# Estimates from a network trained on simulations

Task: estimate the ML-r2SCAN+rVV10 result for glassy Ge0.48S0.4Si0.12 (remark: a learned potential made the glass).
Answer: formation energy -0.2 eV/atom

Q: What does ML-r2SCAN+rVV10 give for amorphous B45Al25Ta23Zr7 oxide (remark: a learned potential made the glass)?
A: The formation energy is -2.9 eV/atom.

Q: What does ML-r2SCAN+rVV10 give for glassy Ta0.64Hf0.36O2.32 (remark: a learned potential made the glass)?
A: The formation energy is -3.3 eV/atom.

Task: estimate the ML-r2SCAN+rVV10 result for glassy Zr0.55Si0.38La0.07O1.96 (remark: a learned potential made the glass).
Answer: formation energy -3.4 eV/atom

Task: estimate the ML-r2SCAN+rVV10 result for glassy Te0.73Sn0.19Se0.08 (remark: a learned potential made the glass).
Answer: formation energy 0.0 eV/atom

Task: estimate the ML-r2SCAN+rVV10 result for amorphous S47Sn27La15Pb11 oxide (remark: a learned potential made the glass).
Answer: formation energy -2.1 eV/atom

Task: estimate the ML-r2SCAN+rVV10 result for glassy Se0.45As0.29Ge0.18Te0.08 (remark: a learned potential made the glass).
Answer: formation energy -0.1 eV/atom

Q: What does ML-r2SCAN+rVV10 give for amorphous Sb40Zr54S6 (remark: a learned potential made the glass)?
A: The formation energy is -0.7 eV/atom.

Q: What does ML-r2SCAN+rVV10 give for glassy S0.57Si0.31Ag0.08Ga0.04 (remark: a learned potential made the glass)?
A: The formation energy is -0.5 eV/atom.

Task: estimate the ML-r2SCAN+rVV10 result for amorphous Al75Zr20Si5 oxynitride with 50% N (remark: a learned potential made the glass).
Answer: formation energy -2.3 eV/atom

Q: What does ML-r2SCAN+rVV10 give for glassy Si0.61Na0.21Al0.18O1.59 (remark: a learned potential made the glass)?
A: The formation energy is -2.9 eV/atom.

Q: What does ML-r2SCAN+rVV10 give for amorphous Ta67Ge28Bi5 oxide (remark: a learned potential made the glass)?
A: The formation energy is -2.6 eV/atom.

Task: estimate the ML-r2SCAN+rVV10 result for amorphous Y80Hf11Mo9 oxide (remark: a learned potential made the glass).
Answer: formation energy -3.7 eV/atom

Q: What does ML-DFT (r2SCAN) give for amorphous Co58Ti17Ta17Cu8 (remark: a learned potential made the glass)?
A: The formation energy is 0.0 eV/atom.

Task: estimate the ML-r2SCAN+rVV10 result for amorphous Sr46Hf30Mo24 oxide (remark: a learned potential made the glass).
Answer: formation energy -3.2 eV/atom

Task: estimate the ML-r2SCAN+rVV10 result for glassy La0.45Al0.35Ba0.2O1.4 (remark: a learned potential made the glass).
Answer: formation energy -3.4 eV/atom